Estimated by a model fitted to DFT

Within ML-estimated r2SCAN+rVV10, a Nb3Te4(10-10) (P6_3/m)/Pd4S(110) (P-42_1c) stack is found to have an ideal work of separation (W_sep) of 2.07 J/m².
Within ML-estimated r2SCAN+rVV10, LiYF4(101) with an Ir(001) overlayer (remark: this method failed a lab check: a work of adhesion's change between two substrates) is found to have a separation work of 0.61 J/m².
an YSi2(10-11) (P6/mmm)/Cd(0001) (P6_3/mmc) stack was studied in ML-estimated r2SCAN+rVV10, where its ideal work of separation (W_sep) equals 1.05 J/m².
a V2AlC(0001) (P6_3/mmc)/AgYTe2(001) (P-42_1m) stack was studied in ML-estimated r2SCAN+rVV10 (remark: this method failed a lab check: work of separation), where its ideal work of separation (W_sep) equals 2.05 J/m².
a VB2(10-12) (P6/mmm)/PdGa(100) (P2_13) stack was studied in ML-estimated r2SCAN+rVV10, where its ideal work of separation (W_sep) equals 2.9 J/m².
a Ge2Sb2Te5(0001) (P-3m1)/AlSb(111)B (F-43m) stack was studied in ML-estimated r2SCAN+rVV10, where its ideal work of separation (W_sep) equals 0.5 J/m².
an InNbO4(110) (P2/c)/AlSb(110) (F-43m) stack was studied in ML-estimated r2SCAN+rVV10, where its ideal work of separation (W_sep) equals 1.06 J/m².
Ti2N(101) with a K(110) overlayer was studied in ML-estimated r2SCAN+rVV10 (remark: this method has passed no lab check, and failed one on pairs that react), where its separation work equals 0.78 J/m².
an YNi2(100) (Fd-3m)/Sr2Ge(100) (Pnma) stack was studied in ML-estimated r2SCAN+rVV10 (remark: this method failed a lab check: work of separation), where its ideal work of separation (W_sep) equals 1.69 J/m².
a NaF(100) (Fm-3m)/Ca4Sb2O(001) (I4/mmm) stack was studied in ML-estimated r2SCAN+rVV10, where its ideal work of separation (W_sep) equals 0.56 J/m².
Within ML-estimated r2SCAN+rVV10, a Tc(0001) (P6_3/mmc)/RhF3(01-12) (R-3c) stack (remark: this method failed a lab check: work of separation) is found to have an ideal work of separation (W_sep) of 2.33 J/m².
a Hf3Si2(110) (P4/mbm)/ZrTe(10-11) (P-6m2) stack was studied in ML-estimated r2SCAN+rVV10, where its ideal work of separation (W_sep) equals 3.24 J/m².